At the ML-HSE06 level, N on S's site in Ca4HfZr3S12 in R3 (remark: further charges may be stable) shows a transition level above valence band (0/-1) of 0.37 eV.
At the ML-HSE06 level, the Ba-Co-Rh compound Ba<sub>2</sub>Co<sub>4</sub>Rh<sub>5</sub> in Cmcm shows an estimated band gap of 0.00 eV.
At the ML-HSE06 with spin–orbit coupling level, an InP/Hg<sub>0.1875</sub>Zn<sub>0.375</sub>Cd<sub>0.125</sub>Mg<sub>0.3125</sub>S heterostructure on a (110) InAs substrate (remark: this method failed a lab check) shows an electron barrier from the first layer into the second of 0.03 eV.
According to ML-r2SCAN+rVV10, cubic PdCu<sub>3</sub>(110) on rhombohedral Al<sub>4</sub>C<sub>3</sub>(0001) (remark: this method failed a lab check) has a work of separation of 1.86 J/m².
According to ML-r²SCAN, a (01-15)-oriented surface of LiTlC<sub>2</sub>O<sub>6</sub> in R-3 has an ionization potential of 6.96 eV.
At the ML-r2SCAN+rVV10 level, LaO(NO3) in Aem2 (remark: without LO-TO splitting) shows a top optical phonon of 1616 cm⁻¹.
According to ML-r²SCAN, a (103)-oriented surface of Ti<sub>3</sub>S<sub>5</sub>Ru<sub>2</sub> in P4/mmm has a surface energy of 0.65 J/m².
According to ML-r2SCAN with HSE06 band edges, a Sn atom occupying an In lattice site (Sn<sub>In</sub>) in InAl<sub>7</sub>N<sub>8</sub> (indium aluminum nitride) in Cm (remark: further charges may be stable) has a transition level above valence band (+1/0) of 4.22 eV.